A fitted model's guesses

## Sn<sub>3</sub>AuCa<sub>2</sub> in Cmmm, no. 65
ML-r²SCAN results
atomization energy per atom with SOC: 3.37 eV/atom

## Sc<sub>2</sub>IBr<sub>5</sub> in P1, no. 1
ML-r²SCAN+rVV10 results
atomization energy per atom with SOC: 3.82 eV/atom

## Ta3Ti4VMo4 in Imm2
ML-r²SCAN results
atomization energy per atom with SOC: 5.79 eV/atom

## Ta<sub>2</sub>TiC<sub>2</sub> in C2/c, no. 15
ML-r²SCAN results
atomization energy per atom with SOC: 7.59 eV/atom

## Ca4CrMo2WO16 in I-4
ML-r²SCAN results
atomization energy per atom with SOC: 5.88 eV/atom

## TaAuSe<sub>2</sub> in P-1, no. 2
ML-r²SCAN+rVV10 results
atomization energy per atom with SOC: 4.83 eV/atom

## IrHf<sub>6</sub>Sb<sub>2</sub> in P-62m, no. 189
ML-r²SCAN results
atomization energy per atom with SOC: 5.96 eV/atom

## AgPd<sub>5</sub>Sc<sub>4</sub> in P4/mmm, no. 123
ML-r²SCAN results
atomization energy per atom with SOC: 4.76 eV/atom

## Cu<sub>3</sub>Se<sub>4</sub> in C2/m, no. 12
ML-r²SCAN+rVV10 results
atomization energy per atom with SOC: 3.37 eV/atom

## Al<sub>4</sub>Rh<sub>2</sub>Hf<sub>3</sub> in C2/m, no. 12
ML-r²SCAN results
atomization energy per atom with SOC: 5.50 eV/atom

## ZnIrCa<sub>2</sub> in Amm2, no. 38
ML-r²SCAN results
atomization energy per atom with SOC: 3.37 eV/atom

## GaMgFeAu in Pmmm, no. 47
ML-r²SCAN results
atomization energy per atom with SOC: 3.34 eV/atom

## Zn<sub>6</sub>FeTi in P-6m2, no. 187
ML-r²SCAN results
atomization energy per atom with SOC: 2.39 eV/atom

## BGaSb<sub>2</sub> in I-42d, no. 122
ML-r²SCAN+rVV10 results
atomization energy per atom with SOC: 3.56 eV/atom

## GaNi<sub>2</sub>Sc<sub>7</sub> in Pmmn, no. 59
ML-r²SCAN results
atomization energy per atom with SOC: 4.37 eV/atom

## RuCaSb in P6<sub>3</sub>/mmc, no. 194
ML-r²SCAN results
atomization energy per atom with SOC: 4.02 eV/atom

## Rb3NpU2Ga2SeS6 in C2/m
ML-r²SCAN+rVV10 results
atomization energy per atom with SOC: 4.46 eV/atom

## Rh<sub>2</sub>Ti<sub>2</sub>Ag<sub>3</sub> in C2/m, no. 12
ML-r²SCAN results
atomization energy per atom with SOC: 4.42 eV/atom

## PtCoHfMg in Ama2, no. 40
ML-r²SCAN results
atomization energy per atom with SOC: 4.97 eV/atom

## Sn<sub>2</sub>MgIn<sub>2</sub>Zn in Ibam, no. 72
ML-r²SCAN results
atomization energy per atom with SOC: 2.25 eV/atom

## IrCo<sub>3</sub>La<sub>2</sub>As<sub>4</sub> in P-4m2, no. 115
ML-r²SCAN results
atomization energy per atom with SOC: 4.73 eV/atom

## Sn<sub>2</sub>PdRhW in P4/nmm, no. 129
ML-r²SCAN results
atomization energy per atom with SOC: 4.76 eV/atom

## Al<sub>3</sub>Ge<sub>3</sub>Ru<sub>2</sub>Au in R3m, no. 160
ML-r²SCAN results
atomization energy per atom with SOC: 4.54 eV/atom

## InNiTiSc in I4mm, no. 107
ML-r²SCAN results
atomization energy per atom with SOC: 4.25 eV/atom

## SrScZn4Pd18 in Cm
ML-r²SCAN results
atomization energy per atom with SOC: 4.02 eV/atom

## BiAuCa in P6<sub>3</sub>mc, no. 186
ML-r²SCAN+rVV10 results
atomization energy per atom with SOC: 3.48 eV/atom

## In3NbSb in C2/m
ML-r²SCAN results
atomization energy per atom with SOC: 3.22 eV/atom

## CrBiCa<sub>2</sub>O<sub>6</sub> in R-3, no. 148
ML-r²SCAN results
atomization energy per atom with SOC: 4.90 eV/atom

## Ni<sub>2</sub>Pd in P2<sub>1</sub>/c, no. 14
ML-r²SCAN results
atomization energy per atom with SOC: 4.41 eV/atom

## V<sub>2</sub>Y<sub>2</sub>O<sub>7</sub> in Cm, no. 8
ML-r²SCAN results
atomization energy per atom with SOC: 6.58 eV/atom

## Ga<sub>3</sub>In<sub>4</sub>Y<sub>2</sub>Sb in P-4m2, no. 115
ML-r²SCAN results
atomization energy per atom with SOC: 3.12 eV/atom

## Mo<sub>8</sub>Bi<sub>8</sub>Y<sub>3</sub>Cl in Cm, no. 8
ML-r²SCAN+rVV10 results
atomization energy per atom with SOC: 4.18 eV/atom